Surrogate-model predictions

## SiC in F-43m, vanadium migration by the vacancy mechanism, 3C, on C's site, paired with a vacancy of C, charge +1
surrogate hybrid DFT (HSE06) results
migration barrier: 5.55 eV